Estimates for ideal, clean interfaces

Compound, Functional, Remark, Work of separation [J/m²]
Ac(100) (Fm-3m)/Cu(100) (Fm-3m) interface, ML-estimated r²SCAN+rVV10, -, 2.35
Ga2O3(01-12) (R-3c)/Sr2Si(100) (Pnma) interface, ML-estimated r²SCAN+rVV10, -, 1.44
Co2Si(001) (Pnma)/Au(110) (Fm-3m) interface, ML-estimated r²SCAN+rVV10, -, 2.89
LuNbO4(110) (C2/c)/CdTe(110) (F-43m) interface, ML-estimated r²SCAN+rVV10, -, 0.45
W(110) (Im-3m)/Lu(10-11) (P63/mmc) interface, ML-estimated r²SCAN+rVV10, -, 4.02
Hf(0001) on Si-ended W5Si3(110) (W5Si3 structure), ML-estimated r²SCAN+rVV10, "this method has passed no lab check, and failed one on pairs that react", 3.69
Pm-3m ScRh3(110) on Pnma NdRhO3(100), ML-estimated r²SCAN+rVV10, this method failed a lab check: work of separation, 3.41
Pmmn RuB2(110) on Cmcm Sr2Ta2O7(010), ML-estimated r²SCAN+rVV10, this method failed a lab check: work of separation, 1.19